Approximate values from a learned model for materials that may not exist.

[ML-r²SCAN+rVV10] barium lanthanum magnesium telluride Ba3La3MgTe8 (R-3m): real part ε1 of the complex permittivity for 633 nm light = 7.0
[ML-r²SCAN+U] thulium manganese oxide TmMn2O5 (Pbam): F_vib(298 K) = 51 meV atom⁻¹
[ML-r²SCAN+rVV10] La3Sn6SbP2 (R-3m): reflectance (λ = 650 nm) = 60.5 %
[ML-DFT (r2SCAN)] intermetallic Ba6In4Ga3Sn2 (Cmmm) (remark: probably metallic, and in good metals electrons carry most of the heat): minimal lattice thermal conductivity (k_min) = 0.383 W/mK
[ML-DFT (r2SCAN)] lanthanum zirconium germanide LaZr5Ge2 (P4/nmm): stiffness matrix element C44 = 52.9 GPa
[ML-DFT (r2SCAN)] iron palladium gallium nitride FePd2GaN (P4/mmm): A^U = 1.23
[ML-r²SCAN+rVV10] Sr2InAlSe5 (Cmc21): F_vib(600 K) = -191 meV atom⁻¹
[ML-DFT (r2SCAN)] intermetallic Pr4Ni25 (P6/mmm): F_vib(200 K) = 13.0 meV atom⁻¹
[ML-DFT (r2SCAN)] La4Pd5Pt2 (P2/m): stiffness matrix element C44 = 29.2 GPa
[ML-r²SCAN + SOC] Rb2H32RhC36S6 (R-3m): band gap Eg including spin-orbit coupling (r2SCAN) = 0.46 eV
[ML-r²SCAN and r²SCAN+rVV10] rubidium neodymium selenide RbNdSe2 (R-3m): largest ωLO among the polar modes = 197 1/cm
[ML-DFT (r2SCAN)] aluminum zinc indium phosphide AlZnIn12P2 (Pc): reflectance (λ = 650 nm) = 75.3 %
[ML-DFT (r2SCAN)] intermetallic Sc6NiRh5 (Immm): average interband dielectric loss factor ε″ over the 800–2500 nm band = 36.6
[ML-DFT (r2SCAN)] Y6Ga9Ni6Ge3Ir14 (Pmc2_1): spectral width of the hyperbolic regime = 0.000 eV
[ML-DFT (r2SCAN)] intermetallic SrPtGa2 (Cmcm): reflectance at the dip minimum = 39.3 %
[ML-r²SCAN+rVV10] cubic Pd(111) deposited on cubic ScN(100): dipole potential step across the interface = 1.77 eV
[ML-r²SCAN+U] Y2V3(P5TeO20)(PO4) (P1): estimated aV (lowest direct gap) = -0.09 eV
[ML-DFT (r2SCAN)] Mn2Cu7Ga (P-4m2): plasmonic figure of merit −ε′/ε″ at 633 nm = 0.57
[ML-DFT (r2SCAN)] manganese nickel antimonide MnNiSb4 (P2/m): absorptance averaged over the solar spectrum in the opaque limit = 37.2 %
[ML-hybrid DFT (HSE06)] lutetium scandium sulfide LuScS3 (Pnma): electronic polarizability = 16.7 Å³ per formula unit
[ML-DFT (r2SCAN)] K3RbHf2Se6 (C2/m): electronic band gap at the r2SCAN level without SOC = 2.06 eV
[ML-DFT (r2SCAN)] barium lanthanum oxide BaLa2O4 (Cmcm): optical reflectivity at photon energies below Eg = 0.114
[ML-r²SCAN+rVV10] P63/mmc Ti(0001) on Fm-3m Cu(100), fit 2: interfacial contact potential = 0.10 eV
[ML-r²SCAN+rVV10] Tl14Si24Te3Br2O3 (P-1): calculated density = 5.93 g/cm³
[ML-r²SCAN and r²SCAN+rVV10] cesium cadmium selenide Cs2CdSe2 (Cmc2_1): birefringence = 0.136
[ML-DD-RSH-CAM] BeCdSi2As4 (I-4), V_As center (remark: further charges may be stable): donor level (+/0) below Ec = 1.36 eV
[ML-DFT (r2SCAN)] intermetallic Ca4Mg (C2/m): rms electron group velocity at EF = 4.57 ×10⁵ m/s
[ML-DFT (r2SCAN)] TaSi2 (P6422), neutral Si vacancy, Si-rich: ΔM_net = 0.00 μ_B
[ML-r²SCAN shifted to the HSE06 gap] yttrium gold selenide YAuSe2 (P-42_1m): real part of the complex refractive index at 589 nm = 3.52
[ML-r²SCAN+rVV10 and r²SCAN] zinc indium aluminum sulfide ZnInAlS4 (Imma): combined IR intensity of all vibrational modes = 3190 km/mol
[ML-DFT (r2SCAN)] intermetallic V4Pd3Cr (P4/mmm): Pugh's ratio B/G = 2.27
[ML-DFT (r2SCAN)] intermetallic Zn4CuGa3 (Pmn2_1): abs((N_↑ − N_↓)/(N_↑ + N_↓)) at EF = 3.7 %